Machine-learning estimates, not calculations

At the ML-predicted r²SCAN+rVV10 level, TmIn₃(110) [Pm3̄m] on LaMg₂(100) [Fd3̄m] shows a work of separation (WoS) of 2.11 J/m².
At the ML-predicted r²SCAN+rVV10 level, GaS(0001) [P6₃/mmc] on KPrS₂(101̄4) [R3̄m] shows a work of separation (WoS) of 0.28 J/m².